crystal  symmetry  theory  Fröhlich coupling constant α for holes
tetragonal gallium orthophosphate  I4₁/amd  ML-DFT-r2SCAN  5.2
La4HfO8  Pnma  ML-DFT-r2SCAN  5.5
Ba3(BO3)As  P63/mmc  ML-DFT-r2SCAN  3.14
rhombohedral Tl₃Ta₄KCl₂₄  R3̄  ML-r2SCAN+rVV10 and r2SCAN  7.2
BP  P42/mnm  ML-DFT-r2SCAN  0.0112
K2Mo3O8(TeO3)2  P-1  ML-DFT-r2SCAN  7.3
Be2Si3Ag6S11  P1  ML-DFT-r2SCAN  1.35
GeAsSe3S  P1  ML-r2SCAN+rVV10 and r2SCAN  1.07
monoclinic Sn₂GeAs₄  Pc  ML-r2SCAN+rVV10 and r2SCAN  0.115
orthorhombic Al₂CaSe₂S₂  Cccm  ML-DFT-r2SCAN  2.15
hexagonal HgCs₆Se₄  P6₃mc  ML-r2SCAN+rVV10 and r2SCAN  5.6
monoclinic Ti₂Th₃HfN₈  C2/c  ML-DFT-r2SCAN  1.22
triclinic In₂ZnSe₂S₂  P1  ML-r2SCAN+rVV10 and r2SCAN  1.01
tetragonal MoLi₆N₄  P4₂/nmc  ML-DFT-r2SCAN  1.94
monoclinic TaAlCa₂O₆  Pc  ML-DFT-r2SCAN  4.7
monoclinic C₁₄H₈N₄S₂  P2₁/c  ML-DFT-r2SCAN  2.30
monoclinic Ag₃In₁₁Se₁₆SO  Cc  ML-r2SCAN+rVV10 and r2SCAN  1.61
orthorhombic AgAl₃Se₂SO₂  Pmn2₁  ML-r2SCAN+rVV10 and r2SCAN  2.28
monoclinic Ga₆Cd₃Sr₂SiTe₁₅  C2/c  ML-DFT-r2SCAN  1.58
triclinic Ag₆Al₆Te₉PC₂  P1̄  ML-r2SCAN+rVV10 and r2SCAN  0.61
rhombohedral SmKTe₂  R3̄m  ML-r2SCAN+rVV10 and r2SCAN  1.51
Tl2HgSnTe4  I-42m  ML-r2SCAN+rVV10 and r2SCAN  0.84
Mg5Te4S  I-4  ML-r2SCAN+rVV10 and r2SCAN  1.38
trigonal Ba₃TeSe₂  P3̄m1  ML-r2SCAN+rVV10 and r2SCAN  2.53